Surrogate-model predictions

[ML-r²SCAN+rVV10] Nb21S8(100) [I4/m] deposited on NiS(11-20) [R3m]: work of interfacial separation = 2.63 J/m2
[ML-r²SCAN+rVV10] Cu2HgGeS4(110) [I-42m] deposited on Rb2S(110) [Fm-3m]: work of interfacial separation = 0.81 J/m2
[ML-r²SCAN+rVV10] Mo3Ga(100) [Pm-3n] deposited on NbO(100) [Pm-3m]: work of interfacial separation = 4.13 J/m2
[ML-r²SCAN+rVV10] PdCu3(110) [Pm-3m] deposited on YPt2(110) [Fd-3m]: work of interfacial separation = 3.82 J/m2
[ML-r²SCAN+rVV10] Nb3Si2(111) [P4/mbm] deposited on YbIn(100) [Pm-3m]: work of interfacial separation = 2.72 J/m2
[ML-r²SCAN+rVV10] Tl(0001) on β-YF3-type YF3(010) (remark: this method failed a lab check: a work of adhesion's change between two substrates): work of separation (WoS) = 0.31 J/m2
[ML-r²SCAN+rVV10] CoPt(101) [P4/mmm] deposited on AlAs(111)A [F-43m] (remark: this method failed a lab check: work of separation): work of interfacial separation = 1.95 J/m2
[ML-r²SCAN+rVV10] SrIn2O4(001) [Pnma] deposited on HoN(100) [Fm-3m]: work of interfacial separation = 1.59 J/m2
[ML-r²SCAN+rVV10] TmIn3(110) [Pm-3m] deposited on MgPd(110) [Pm-3m]: work of interfacial separation = 2.22 J/m2
[ML-r²SCAN+rVV10] Bi3Se4(0001) [R-3m] deposited on Pd4Se(001) [P-42_1c]: work of interfacial separation = 1.99 J/m2
[ML-r²SCAN+rVV10] WSi2(110) [I4/mmm] deposited on YIr2(111) [Fd-3m]: work of interfacial separation = 3.93 J/m2
[ML-r²SCAN+rVV10] Au(111) [Fm-3m] deposited on PbTi3O7(001) [P2_1/m] (remark: this method failed a lab check: work of separation): work of interfacial separation = 0.66 J/m2
[ML-r²SCAN+rVV10] Ti3InN(111) [Pm-3m] deposited on HfSe2(0001) [P-3m1] (remark: this method failed a lab check: work of separation): work of interfacial separation = 1.25 J/m2
[ML-r²SCAN+rVV10] Pt(001) on fluorite-type CoSi2(110) (remark: this method has passed no lab check, and failed one on pairs that react): work of separation (WoS) = 4.75 J/m2
[ML-r²SCAN+rVV10] Cmcm Fe3Al2Si4(010) on P4/mmm MnPt(101): work of interfacial separation = 3.14 J/m2
[ML-r²SCAN+rVV10] ZrB12(110) [Fm-3m] deposited on HfZrO4(001) [P2_1] [ferroelectric hafnia (100)] (remark: this method failed a lab check: work of separation): work of interfacial separation = 2.33 J/m2
[ML-r²SCAN+rVV10] P4mm BaTiO3(110) on I4/mmm Bi2O2Te(103): work of interfacial separation = 0.83 J/m2
[ML-r²SCAN+rVV10] InN(0001)A [P6_3mc] deposited on MgCl2(0001) [P-3m1]: work of interfacial separation = 0.18 J/m2
[ML-r²SCAN+rVV10] Fm-3m Al(100) on F-43m ZnTe(100) (remark: this method failed a lab check: work of separation): work of interfacial separation = 0.68 J/m2
[ML-r²SCAN+rVV10] P63mc MoN(10-10) on Pm-3m CsPbBr3(100) (remark: this method failed a lab check: work of separation): work of interfacial separation = 1.05 J/m2
[ML-r²SCAN+rVV10] VRh3(110) [Pm-3m] deposited on HgCdO2(100) [C2/m] (remark: this method failed a lab check: work of separation): work of interfacial separation = 2.72 J/m2
[ML-r²SCAN+rVV10] Ba(110) on B-type pentoxide-type Ta2O5(110) (remark: this method failed a lab check: a work of adhesion's change between two substrates): work of separation (WoS) = 1.74 J/m2
[ML-r²SCAN+rVV10] P63/mmc Ti3Al(0001) on Im-3m Mo(110): work of interfacial separation = 5.33 J/m2
[ML-r²SCAN+rVV10] Ti3AlN(110) [Pm-3m] deposited on PtGe(101) [Pnma]: work of interfacial separation = 4.27 J/m2